Surrogate-model predictions for possibly hypothetical materials (not first-principles results)

ML-r2SCAN run on Ca6SiBi2 [R32] (remark: without LO-TO splitting) finished: highest Γ-point phonon frequency = 246 cm⁻¹
ML-r2SCAN run on Li2LaNpO6 [R-3], neutral Np vacancy, Np-rich finished: defect formation energy = 14.47 eV